Values estimated by a neural network for known or invented materials:

When VAg2PO6 [R3c] is calculated with ML-r2SCAN, the θ_Debye is 253 K.